Machine-learning estimates, not calculations

surrogate HSE06 gives the Fe_Hf-Sc_Hf complex in m-HfO2 a binding energy of the complex formed via Fe_Hf(0) + Sc_Hf(-1) → Fe_Hf–Sc_Hf(-1) of 0.14 eV. surrogate HSE06 predicts that a complex of a Cd_Ga substitution and an O_i interstitial in beta-Ga2O3 (remark: shallow levels aren't counted) has a transition level for +1/0 relative to the VBM of 0.74 eV. ML-predicted HSE06 gives O_N–V_N pair, q = +4 in GaN (wurtzite) a long-range migration barrier of 2.51 eV. ML-HSE06 gives the nearest-neighbour configuration of Zr occupying one C site and B at a site normally held by C in 4H-SiC (remark: shallow levels aren't counted) a distance of the +2/+1 level below the conduction band of 2.66 eV. ML-estimated HSE06 predicts that the 1NN complex of substitutional Pd on the Si site with Pd on the Si sublattice in diamond cubic Si has a binding energy of the pair in charge state 0 of 1.27 eV. ML-estimated HSE06 predicts that I on O's site next to Nb on Ti's site in rutile TiO2 (remark: shallow levels aren't counted) has a +4/+2 level below the conduction band minimum of 2.76 eV. ML-HSE06 predicts that substitutional Zn on the Mo sublattice paired with a H_i interstitial in bulk 2H-MoS2 has a binding energy (attraction positive) for Zn_Mo(-1) + H_i(+1) → Zn_Mo–H_i(0) of 1.07 eV. ML-predicted r2SCAN gives vacancy-mediated B diffusion in Sc2O3 (Ia-3) (bixbyite, on Sc's site, paired with a vacancy of Sc, charge -3) a rate-limiting migration barrier of 2.14 eV. ML-estimated r2SCAN predicts that Co_i [+3] in ZrO2 (P21/c) (monoclinic) has a migration barrier of 3.45 eV. ML-estimated r2SCAN predicts that diffusing Hf interstitials in the 0 charge state in Al2O3 (corundum) has a long-range migration barrier of 2.26 eV. surrogate HSE06 gives a nearest-neighbor pair of a sulfur atom occupying a carbon site and lithium substituting for carbon in cubic diamond (C) a binding energy associated with Li_C(-2) + S_C(+1) → Li_C–S_C(-1) of 6.06 eV. ML-predicted HSE06 gives Sb in place of one Ge atom next to a K atom at an interstitial site in germanium an energy lowering upon pairing, Sb_Ge(+1) + K_i(+1) + 2 e⁻ → Sb_Ge–K_i(0) of -0.07 eV. surrogate HSE06 gives I in place of one O atom paired with a missing Si atom in α-quartz SiO2 (P3221) a binding energy (positive if they attract) (I_O(+1) + v_Si(-4) → I_O–v_Si(-3)) of 5.51 eV. ML-predicted HSE06 predicts that Ga in interstitial configuration in the +3 charge state in rhombohedral LaAlO3 has an energy barrier for diffusion (excluding formation) of 0.91 eV. ML-predicted HSE06 gives the F-on-O substitution adjacent to one S atom in place of a host O atom in hexagonal La2O3 (remark: shallow levels aren't counted) a transition level above valence band (+7/+5) of 1.02 eV. ML-estimated HSE06 predicts that the V_N-Co_i complex in wurtzite AlN has an association energy for v_N(-1) + Co_i(0) → v_N–Co_i(-1) of 2.94 eV. ML-estimated HSE06 gives Se on N's site next to Si on B's site in BN (F-43m) an energy lowering upon pairing, Se_N(+1) + Si_B(+1) → Se_N–Si_B(+2) of -1.51 eV. ML-r2SCAN gives As hopping via vacancies in ZnTe (F-43m) (zinc-blende, on Te's site, paired with a vacancy of Te, charge 0) a long-range migration barrier of 1.73 eV. surrogate HSE06 gives Ga on Sn's site next to Ta on Sn's site in litharge-type SnO (remark: shallow levels aren't counted) a ε(+1/0) − E_V of 0.01 eV. estimated r2SCAN gives Re(Rh) diffusing via V(Rh) in Rh (fcc) a kinetic barrier to long-range diffusion of 1.99 eV. ML-estimated HSE06 gives Cd on Sn's site next to Nb on Sn's site in rutile SnO2 (P42/mnm) (remark: shallow levels aren't counted) a +1/0 level, VBM-referenced of 0.4 eV. ML-estimated HSE06 predicts that Be on the Si sublattice and one Si atom in place of a host N atom on neighbouring sites in β-Si3N4 (P63/m) (remark: shallow levels aren't counted) has a transition level above valence band (0/-1) of 2.7 eV. estimated r2SCAN gives Cu interstitial in charge state +1 in HfZrO4 (ordered ferroelectric) a hopping barrier for long-range diffusion of 1.14 eV. ML-predicted HSE06 gives Te at a site normally held by S adjacent to a vacancy on the S sublattice in 2H-WS2 (P63/mmc) a E_B (neutral) of 0.23 eV. surrogate r2SCAN gives substitutional Ge on the W sublattice diffusing with a W vacancy in W (bcc) a migration barrier of 2.19 eV. surrogate HSE06 gives a complex of the V_Zn defect and Te occupying one O site at nearest-neighbour separation in wurtzite ZnO (remark: shallow levels aren't counted) a +2/+1 thermodynamic level (from VBM) of 1 eV. ML-r2SCAN gives vacancy-mediated Lu_B (V_B partner) [-3] in zinc-blende BAs a migration enthalpy of 3.94 eV. surrogate HSE06 gives a nearest-neighbor pair of the Be vacancy and a Zr_Be substitution in wurtzite BeO (P63mc) a binding energy (attraction positive) for Zr_Be(-2) + v_Be(-2) → Zr_Be–v_Be(-4) of -0.85 eV. estimated HSE06 predicts that the O_i defect in the first coordination shell of one Cu atom in place of a host Ga atom in zinc-blende GaAs has a fixed-charge binding energy for Cu_Ga(-2) + O_i(0) → Cu_Ga–O_i(-2) of 0.03 eV. ML-estimated r2SCAN gives S interstitial in the -2 charge state in GaSb (F-43m) (zinc-blende) a migration barrier of 1.12 eV. ML-estimated HSE06 gives a nickel interstitial beside a Ga_Al substitution in zinc-blende AlAs a pair binding energy at total charge 0 of 0.11 eV.